Estimates for ideal, clean interfaces

crystal & functional & remark & result \\
\hline
cubic NiAl(110) on top of cubic CeO$_2$(110) & surrogate r²SCAN+rVV10 & this method failed a lab check: work of separation & ideal work of separation (W$_{sep}$) 1.3 J/m^2 \\
monoclinic CuAl(001) on top of cubic TiCoSb(110) & surrogate r²SCAN+rVV10 & this method failed a lab check: work of separation & ideal work of separation (W$_{sep}$) 2.5 J/m^2 \\
Cu(001) on Ta2Si(112) (CuAl2 structure) & surrogate r²SCAN+rVV10 & this method has passed no lab check, and failed one on pairs that react & separation work 3.6 J/m^2 \\
cubic BaZrO$_3$(100) on top of SiC(110) (F-43m) & surrogate r²SCAN+rVV10 & - & ideal work of separation (W$_{sep}$) 2.5 J/m^2 \\
hexagonal Nb$_3$S$_4$(11-20) on top of tetragonal TaMoN(001) & surrogate r²SCAN+rVV10 & - & ideal work of separation (W$_{sep}$) 1 J/m^2 \\
orthorhombic Ru$_5$Si$_3$(110) on top of hexagonal Ta$_2$AlC(0001) & surrogate r²SCAN+rVV10 & - & ideal work of separation (W$_{sep}$) 5.5 J/m^2 \\
orthorhombic CaSnO$_3$(100) on top of orthorhombic LaGaO$_3$(100) & surrogate r²SCAN+rVV10 & - & ideal work of separation (W$_{sep}$) 3.3 J/m^2 \\
face-centered cubic Al(110) on top of rhombohedral AgInO$_2$(01-12) & surrogate r²SCAN+rVV10 & this method failed a lab check: work of separation & ideal work of separation (W$_{sep}$) 1.9 J/m^2 \\
half-Heusler YNiSb(100) on top of antifluorite K$_2$S(111) & surrogate r²SCAN+rVV10 & - & ideal work of separation (W$_{sep}$) 0.7 J/m^2 \\
face-centered cubic Au(100) on top of cubic RuAl(110) & surrogate r²SCAN+rVV10 & - & ideal work of separation (W$_{sep}$) 3.5 J/m^2 \\
F-43m BeTe(110) on Fm-3m LaP(100) & surrogate r²SCAN+rVV10 & - & ideal work of separation (W$_{sep}$) 0.5 J/m^2 \\
R-3m MoB2(10-14) on Fddd Ag2SO4(011) & surrogate r²SCAN+rVV10 & this method failed a lab check: work of separation & ideal work of separation (W$_{sep}$) 1.5 J/m^2 \\
hexagonal Pt$_2$Si$_3$(0001) on top of hexagonal MoTe$_2$(0001) & surrogate r²SCAN+rVV10 & this method failed a lab check: work of separation & ideal work of separation (W$_{sep}$) 0.7 J/m^2 \\
Fd-3m LaRh2(111) on Pm-3m ScRh3(111) & surrogate r²SCAN+rVV10 & - & ideal work of separation (W$_{sep}$) 3.6 J/m^2 \\
pyrochlore Bi$_2$Ru$_2$O$_7$(111) on top of monoclinic Co$_2$Al$_9$(101) & surrogate r²SCAN+rVV10 & - & ideal work of separation (W$_{sep}$) 3.2 J/m^2 \\
Pbam Ti9Se2(010) on Fm-3m KCl(100) & surrogate r²SCAN+rVV10 & this method failed a lab check: work of separation & ideal work of separation (W$_{sep}$) 0.4 J/m^2 \\